Properties predicted by machine learning for real and hypothetical materials (not simulated directly).

Formula, Space group, Functional, Result
Mg4B (110), "C2/c, no. 15", ML-RPBE, γ_surf 0.60 J m⁻²
Zn4Bi2Te3Se8, P-1, ML-r²SCAN+rVV10, effective mass of a hole (m*h) 0.64 m0
Li6Pb3As4S16, "R3m, no. 160", ML-r2SCAN, εs 16.9
Nb4N5/InAlP2(110), -, ML-r2SCAN, areal energy density of the interface 1.53 J m⁻²